Approximate values from a learned model for known or invented materials (not first-principles results)

Calculations on amorphous Si0.9Pr0.1O1.42P0.35 on GaN with ML-r2SCAN with hybrid band edges (remark: a learned potential made the glass; this method failed a lab check; 4f levels left out) yield an electron injection barrier of 3.5 eV.
Calculations on a film of Ta₂Zr₂O₉ on GaN with ML-r2SCAN with hybrid band edges (remark: a learned potential made the glass; this method failed a lab check) yield an electron injection barrier of 1.3 eV.
With ML-r2SCAN with hybrid band edges, we obtain for a film of Hf₀.₈Nb₀.₂O₂.₁ on WSe₂ monolayer (remark: a learned potential made the glass; this method failed a lab check) an electron injection barrier of 0.7 eV.
With ML-r2SCAN with hybrid band edges, we obtain for amorphous Al2In2O5 on GaN (remark: a learned potential made the glass; this method failed a lab check) an electron injection barrier of -0.5 eV.
Calculations on a film of B₀.₇Hf₀.₃ON₀.₄₃ on SiGe₃ with ML-r2SCAN with hybrid band edges (remark: a learned potential made the glass; this method failed a lab check) yield an electron injection barrier of 2.9 eV.
Calculations on a film of Er₀.₇Ti₀.₃ON₀.₄₃ on 4H-SiC with ML-r2SCAN with hybrid band edges (remark: a learned potential made the glass; this method failed a lab check; 4f levels left out) yield an electron injection barrier of -0.3 eV.
Calculations on a film of La₀.₈B₀.₂O₁.₅ on Ge₇Sn with ML-r2SCAN with hybrid band edges (remark: a learned potential made the glass; this method failed a lab check) yield an electron injection barrier of 3.4 eV.
With ML-r2SCAN with hybrid band edges, we obtain for amorphous Ca2Nb2O7 on 4H-SiC (remark: a learned potential made the glass; this method failed a lab check) an electron injection barrier of -0.3 eV.
With ML-r2SCAN with hybrid band edges, we obtain for a film of Y₀.₆Si₀.₄O₁.₇ on AlGaAs₂ (remark: a learned potential made the glass; this method failed a lab check) an electron injection barrier of 1.8 eV.
With ML-r2SCAN with hybrid band edges, we obtain for a film of Ru₀.₉P₀.₁O₂.₀₅ on MoTe₂ monolayer (remark: a learned potential made the glass; this method failed a lab check) an electron injection barrier of -0.2 eV.
With ML-r2SCAN with hybrid band edges, we obtain for a film of Hf₀.₈Si₀.₂O₁.₇₁N₀.₁₉ on 4H-SiC (remark: a learned potential made the glass; this method failed a lab check) an electron injection barrier of 1.0 eV.
Calculations on a film of Ta₀.₈Ge₀.₂O₁.₆ on 4H-SiC with ML-r2SCAN with hybrid band edges (remark: a learned potential made the glass; this method failed a lab check) yield an electron injection barrier of 0.3 eV.
Calculations on a film of Ti₀.₇Sn₀.₃O₁.₇₁N₀.₁₉ on 4H-SiC with ML-r2SCAN with hybrid band edges (remark: a learned potential made the glass; this method failed a lab check) yield an electron injection barrier of -0.5 eV.
Calculations on a film of Y₀.₆Ta₀.₄O₁.₉ on MoS₂ monolayer with ML-r2SCAN with hybrid band edges (remark: a learned potential made the glass; this method failed a lab check) yield an electron injection barrier of 2.6 eV.
With ML-r2SCAN with hybrid band edges, we obtain for a film of AlScO₃ on 4H-SiC (remark: a learned potential made the glass; this method failed a lab check) an electron injection barrier of 1.0 eV.
Calculations on a film of Ti₂Sc₂O₇ on Si with ML-r2SCAN with hybrid band edges (remark: a learned potential made the glass; this method failed a lab check) yield an electron injection barrier of 0.5 eV.
With ML-r2SCAN with hybrid band edges, we obtain for a film of Ga₀.₈Nb₀.₂O₁.₇ on InGaP₂ (remark: a learned potential made the glass; this method failed a lab check) an electron injection barrier of 0.7 eV.
With ML-r2SCAN with hybrid band edges, we obtain for a film of Hf₀.₈Y₀.₂O₁.₉ on Si (remark: a learned potential made the glass; this method failed a lab check) an electron injection barrier of 1.6 eV.
Calculations on amorphous Ta0.9Zr0.1O2.45 on GaAs with ML-r2SCAN with hybrid band edges (remark: a learned potential made the glass; this method failed a lab check) yield an electron injection barrier of 1.2 eV.
Calculations on a film of Zr₀.₆Si₀.₄O₂ on GaSb with ML-r2SCAN with hybrid band edges (remark: a learned potential made the glass; this method failed a lab check) yield an electron injection barrier of 2.4 eV.
With ML-r2SCAN with hybrid band edges, we obtain for a film of Sr₀.₈Ta₀.₂O₁.₁₁N₀.₁₂ on Ge (remark: a learned potential made the glass; this method failed a lab check) an electron injection barrier of 2.0 eV.
With ML-r2SCAN with hybrid band edges, we obtain for a film of MgSiO₃ on InAs (remark: a learned potential made the glass; this method failed a lab check) an electron injection barrier of 4.2 eV.
With ML-r2SCAN with hybrid band edges, we obtain for amorphous Bi0.7La0.3O1.5 on 4H-SiC (remark: a learned potential made the glass; this method failed a lab check) an electron injection barrier of -0.6 eV.
Calculations on amorphous Si0.9Er0.1O1.19N0.51 on GaN with ML-r2SCAN with hybrid band edges (remark: a learned potential made the glass; this method failed a lab check; 4f levels left out) yield an electron injection barrier of 3.2 eV.
With ML-r2SCAN with hybrid band edges, we obtain for a film of Hf₀.₉Si₀.₁O₂ on 4H-SiC (remark: a learned potential made the glass; this method failed a lab check) an electron injection barrier of 1.1 eV.
With ML-r2SCAN with hybrid band edges, we obtain for a film of Si₀.₉Y₀.₁O₁.₆₇N₀.₁₉ on GaN (remark: a learned potential made the glass; this method failed a lab check) an electron injection barrier of 3.6 eV.
Calculations on amorphous Ge0.9Nb0.1O2.05 on GaN with ML-r2SCAN with hybrid band edges (remark: a learned potential made the glass; this method failed a lab check) yield an electron injection barrier of 1.1 eV.
Calculations on a film of Er₀.₆Si₀.₄O₁.₇ on 4H-SiC with ML-r2SCAN with hybrid band edges (remark: a learned potential made the glass; this method failed a lab check; 4f levels left out) yield an electron injection barrier of 1.3 eV.
Calculations on a film of Sc₀.₆Nd₀.₄O₁.₅ on InGaSb₂ with ML-r2SCAN with hybrid band edges (remark: a learned potential made the glass; this method failed a lab check; 4f levels left out) yield an electron injection barrier of 2.9 eV.
With ML-r2SCAN with hybrid band edges, we obtain for amorphous Si0.8Ga0.2O1.9 on Si (remark: a learned potential made the glass; this method failed a lab check) an electron injection barrier of 2.1 eV.
Calculations on amorphous Hf0.8Si0.2O2 on Si with ML-r2SCAN with hybrid band edges (remark: a learned potential made the glass; this method failed a lab check) yield an electron injection barrier of 1.7 eV.
With ML-r2SCAN with hybrid band edges, we obtain for amorphous Tm0.8Nb0.2O1.7 on monolayer MoS2 (remark: a learned potential made the glass; this method failed a lab check; 4f levels left out) an electron injection barrier of 2.7 eV.